Surrogate-model predictions for possibly hypothetical materials

Calculations on amorphous La51Al30Hf19 oxynitride with 73% N with ML-r2SCAN (remark: a learned potential made the glass) yield an ε(0) of 23.3. Calculations on Ge36Al32Se26As6 glass with ML-r2SCAN (remark: a learned potential made the glass) yield an ε(0) of 15.1.